# Surrogate-model predictions for possibly hypothetical materials

(11-20) hexagonal YMgSi4N7 surface (P63mc, hexagonal)
functional: ML-r²SCAN
ionization potential: 5.68 eV

(11-1) monoclinic Ti4ThHf3O16 surface (C2/c, monoclinic)
functional: ML-r²SCAN
ionization potential: 7.32 eV

K2ZnSi2O6 (C2221), (010) surface
functional: ML-r²SCAN
ionization potential: 4.42 eV

(11-20) rhombohedral GaHgSbTe surface (R3m, rhombohedral)
functional: ML-r²SCAN
ionization potential: 4.96 eV

(401) monoclinic Cd2Rb2O3 surface (C2/m, monoclinic)
functional: ML-r²SCAN+rVV10
ionization potential: 3.37 eV

(001) monoclinic W7CrZr6N24 surface (P2/m, monoclinic)
functional: ML-r²SCAN+rVV10
ionization potential: 6.26 eV

NaTaO3 (I-42d), (110) surface
functional: ML-r²SCAN
ionization potential: 6.56 eV

Ba2NdBO5 (P21), (101) surface
functional: ML-r²SCAN+rVV10
remark: 4f levels left out
ionization potential: 4.12 eV